Properties predicted by machine learning for materials that may not exist.

ML-r²SCAN run on RaCa2F6 (#139) finished: static relative permittivity = 9
ML-r2SCAN and HSE06 run on CsVP2Te7 (#62) finished: high-frequency dielectric constant ε∞ = 9
ML-r2SCAN+rVV10 with HSE06 band edges run on cubic CdTe (110)/tetragonal BaO2 (001) junction, fit 2 finished: VBM of CdTe relative to BaO2 = 0.5 eV
ML-r2SCAN+rVV10 with HSE06 band edges run on TiN (001)/SrO-terminated cubic perovskite-structured SrTiO3 (001) finished: electron barrier height = 0.1 eV
ML-r2SCAN with HSE06 band edges run on Ca3LaAs3 (#198), As-site vacancy, in the growth regime where the defect forms most readily (remark: further charges may be stable) finished: defect formation enthalpy with the Fermi energy at midgap = 0.7 eV
ML-r2SCAN+rVV10 with HSE06 band edges run on P63mc BeO(10-10) on Pnma SrZrO3(001) finished: VBM of BeO relative to SrZrO3 = -0.3 eV
ML-r²SCAN run on Rb2GeW3O12 (#212), pair of Rb_Ge and Ge_Rb antisite defects, charge: 0 finished: antisite pair formation energy (nearby sites) = 6.0 eV
ML-r²SCAN run on Ca5La5Mn4Cr4Ru2 (P4/mmm) finished: ħω_p = 1.8 eV
ML-r²SCAN run on Mg9Sn9As17P(001) slab (#122), from the bulk band edges finished: IP = 5.3 eV
ML-r²SCAN run on Lu6Zr2AlGa2Ni50 (Pmmn) finished: formation enthalpy = -0.3 eV/atom
ML-HSE run on KGd(SO4)2·H2O (#14) finished: high-frequency dielectric constant ε∞ = 2.5
ML-r2SCAN with HSE06 band edges run on HfIr3 on AlP(001) (remark: this method failed a lab check) finished: electron barrier height = 0.6 eV